At the ML-DFT (r2SCAN) level, a neutral oxygen monovacancy (V_O) in orthorhombic LaAlGeO5 [Pnnm] (O-rich chemical potentials) shows a formation enthalpy of 3.99 eV.
According to ML-DFT (r2SCAN), Ti and As on each other's sites in hexagonal Ti2Fe2AsN [P-6m2] (charge: 0) has a site-exchange energy for two neighboring atoms of 2.89 eV.
According to ML-r2SCAN+rVV10, CoAl(110) on Nb2O5(100) (B-type pentoxide structure) (remark: this method failed a lab check) has an interface separation energy of 1.33 J m⁻².
According to ML-DFT (r2SCAN), triclinic Ba6Mg7Zr2H18O26 [P-1] has a hole effective mass mh* of 9.8 m_e.